Surrogate-model predictions:

ML-r2SCAN+rVV10 predicts that KAgBeCl4 (P21/m) has a formation energy from the elements of -1.60 eV atom⁻¹.

an ML model of a learned potential gives amorphous Sr62Si30Ta8 oxynitride with 15% N a ρ_mass of 4.36 g/cc.

ML-r2SCAN+rVV10 gives YH2(111) on top of B(11-20) (remark: this method failed a lab check) a W_sep of 2.36 J/m².

ML-r²SCAN predicts that SiN2 (I-4m2) has an effective mass of electrons of 0.57 m_e.

ML-r²SCAN gives ordered Hf1.5Zr1.5ScFe (Pmmm) a formation energy from the elements of 0.03 eV atom⁻¹.

ML-r2SCAN+rVV10 gives I-42d CuAlSe2(110) on F-43m ScPtSb(110) (remark: this method failed a lab check) a W_sep of 1.02 J/m².

an ML model of a dielectric-dependent hybrid+SOC gives the β-Al0.75In0.25GaO3/β-Al0.75In0.5Ga0.75O3 heterojunction on a (−201) β-AlGaO3 substrate (remark: this method failed a lab check) a ΔEc (β-Al0.75In0.5Ga0.75O3 relative to β-Al0.75In0.25GaO3) of -0.38 eV.

an ML model of the study of adsorption in HSE06 (starting from r2SCAN's structures) gives ScAl(001) surface (I-4m2) a HSE06 ΔE_ads(H) of -0.57 eV.